Machine-learning estimates, not calculations

- cubic RuSi(110) grown on rock-salt NaH(100): ML-r2SCAN+rVV10 work of separation 0.98 J/m²
- cubic SrMg(100) grown on γ′-Cu₃Al(001): ML-r2SCAN+rVV10 work of separation 2.31 J/m²
- tetragonal CuAu(001) grown on B2 TiTc(111): ML-r2SCAN+rVV10 work of separation 4.24 J/m²
- hexagonal Nb₃S₄(112̄0) grown on cubic LaSn₃(100): ML-r2SCAN+rVV10 work of separation 1.2 J/m²
- cubic BaMoO₃(100) grown on hexagonal YB₂(101̄0): ML-r2SCAN+rVV10 work of separation 3.99 J/m²
- cubic BaSe(100) grown on orthorhombic Ca₂Ge(100): ML-r2SCAN+rVV10 work of separation 0.89 J/m²
- monoclinic CoGe(100) grown on orthorhombic SrCaSi(100): ML-r2SCAN+rVV10 (remark: this method failed a lab check: work of separation) work of separation 1.65 J/m²
- film of Na(110) on MnP-type NiGe(111): ML-r2SCAN+rVV10 (remark: this method has passed no lab check, and failed one on pairs that react) work of separation 1.3 J/m²